Properties predicted by machine learning for real and hypothetical materials (not simulated directly):

With ML-r2SCAN with HSE06 band edges, we obtain for a chromium dopant on an aluminum site (CrAl) in ordered Ga0.75Al0.25As (space group P-43m) (Δμ at the growth limit of lowest defect ΔHf) (remark: further charges may be stable) a formation energy with Fermi level in mid gap of 1.35 eV. With ML-DFT-HSE06, we obtain for amorphous gallium-antimony-selenium-sulfur (9 at.% Ga, 17 at.% Sb, 35 at.% Se and 39 at.% S) (remark: a learned potential made the glass) a predicted gap without tail states of 1.78 eV. With ML-DFT-r2SCAN, we obtain for the Y2Ge3S9(10-10) surface (space group P6_3/mcm) a surface energy of 0.26 J/m². Calculations on the Fe_Sc + Sc_Fe antisite pair in Sc2FePd (space group P4/mmm) (charge: 0) with ML-DFT-r2SCAN yield an energy to exchange two nearby atoms of 1.74 eV. With ML-r2SCAN+rVV10, we obtain for a Cu3Au(111) coating on BeO(10−10) (wurtzite type) (remark: this method failed a lab check) a work of separation of 0.65 J/m². Calculations on the RaZnSi3S6(112) surface (space group P-4m2) with an ML model of the study of adsorption in HSE06 (starting from r2SCAN+rVV10's structures) yield an adsorption energy of CO by HSE06 of -0.53 eV. Calculations on Mn6Be3Si10 (space group I4_1md) (300 K) with ML-DFT-r2SCAN yield an isotopically pure lattice thermal conductivity of 14.4 W/(m K). With ML-PBEsol+SOC, we obtain for Sr2Ni (space group Fm-3m) a resistivity at 300 K of 36.2 μΩ cm.